Estimates, from a fitted model

# ML-estimated fundamental band gap [eV]; ML-estimated optical dielectric constant
Li2Be3SiN4: 5.21, 4.08
Ti0.7Zr0.3O2: 3.46, 5.5
Rb2Mn0.97Cu0.03F6: 2.86, 2.10
DyNb4S8: 0.51, 14.1
Si(BaSe2)2: 3.00, 5.3
SbCoN: 0.56, 23.0
Ni9Pb6S5O30: 3.38, 3.81
BeSiAs2 (I-42d): 1.71, 9.4